Machine-learning estimates, not calculations

When the Nb3S4(10-10) (P63/m)/magnesium stannide (110) (Fm-3m) interface is calculated with surrogate r²SCAN+rVV10 (remark: this method failed a lab check: work of separation), the work of separation is 1.3 J/m^2. When the aluminum niobate (20-1) (C2/m)/Hf2N2S(01-11) (P-3m1) interface is calculated with surrogate r²SCAN+rVV10, the work of separation is 1.23 J/m^2. We ran surrogate r²SCAN+rVV10 on the YMg(100) (Pm-3m)/ZrPtGe(001) (Pnma) interface and found that its work of separation is 3.95 J/m^2. When P63mc CdSe(0001)A on R-3m KSmS2(0001) is calculated with surrogate r²SCAN+rVV10, the work of separation is 0.29 J/m^2. When the PrHg(111) (Pm-3m)/cadmium telluride (110) (F-43m) interface is calculated with surrogate r²SCAN+rVV10 (remark: this method failed a lab check: work of separation), the work of separation is 1.46 J/m^2. We ran surrogate r²SCAN+rVV10 on Fd-3m PrMg2(110) on P63/mmc Hf(0001) and found that its work of separation is 2.63 J/m^2. We ran surrogate r²SCAN+rVV10 on the Cu15Si4(100) (I-43d)/niobium phosphide (001) (I41md) interface and found that its work of separation is 3.89 J/m^2. When the strontium peroxide (001) (I4/mmm)/strontium bismuth tantalate (100) (Cmc21) interface is calculated with surrogate r²SCAN+rVV10, the work of separation is 0.61 J/m^2. We ran surrogate r²SCAN+rVV10 on the magnesium niobate (100) (Pbcn)/silicon(110) (Fd-3m) interface and found that its work of separation is 1.07 J/m^2. We ran surrogate r²SCAN+rVV10 on Immm V3B4(001) on Pbcn V2C(111) and found that its work of separation is 5.02 J/m^2. We ran surrogate r²SCAN+rVV10 on R-3m Y2C(0001) on Fd-3m C(110) (remark: this method failed a lab check: work of separation) and found that its work of separation is 4.08 J/m^2. When F-43m NiMnSb(110) on Fd-3m Ge(111) is calculated with surrogate r²SCAN+rVV10 (remark: this method failed a lab check: work of separation), the work of separation is 1.78 J/m^2. We ran surrogate r²SCAN+rVV10 on the dizirconium silicide (001) (I4/mcm)/aluminum(100) (Fm-3m) interface and found that its work of separation is 3.54 J/m^2. When P63/mmc Tc(0001) on Fm-3m Mg2Sn(110) is calculated with surrogate r²SCAN+rVV10 (remark: this method failed a lab check: work of separation), the work of separation is 2.45 J/m^2. When P42/nmc Nb4O5(100) on Fm-3m Ir2P(110) is calculated with surrogate r²SCAN+rVV10, the work of separation is 3.88 J/m^2. When the trinickel phosphide (110) (I-4)/PtCoO2(01-12) (R-3m) interface is calculated with surrogate r²SCAN+rVV10, the work of separation is 2.05 J/m^2. When Pm-3m YPt3(110) on P63/mmc InGaO3(11-20) is calculated with surrogate r²SCAN+rVV10 (remark: this method failed a lab check: work of separation), the work of separation is 2.23 J/m^2. When the SrMg2As2(10-11) (P-3m1)/Cu2CdSiTe4(001) (I-42m) interface is calculated with surrogate r²SCAN+rVV10, the work of separation is 0.66 J/m^2. When the Nb2Se9(001) (P-1)/potassium telluride (110) (Fm-3m) interface is calculated with surrogate r²SCAN+rVV10, the work of separation is 0.35 J/m^2. We ran surrogate r²SCAN+rVV10 on the strontium orthotitanate (001) (I4/mmm)/rubidium auride (110) (Pm-3m) interface and found that its work of separation is 0.6 J/m^2. We ran surrogate r²SCAN+rVV10 on the tantalum disulfide (0001) (P63/mmc)/tungsten disilicide (001) (I4/mmm) interface and found that its work of separation is 1.31 J/m^2. When the manganese phosphorus trisulfide (001) (C2/m)/yttrium orthoaluminate (110) (Pnma) interface is calculated with surrogate r²SCAN+rVV10, the work of separation is 0.37 J/m^2. We ran surrogate r²SCAN+rVV10 on RuAl(110) on MgSiN2(100) (β-NaFeO2 structure) (remark: this method failed its lab check) and found that its work of separation is 2.22 J/m^2. When the dicobalt boride (110) (I4/mcm)/RbHoSe2(0001) (R-3m) interface is calculated with surrogate r²SCAN+rVV10 (remark: this method failed a lab check: work of separation), the work of separation is 0.46 J/m^2.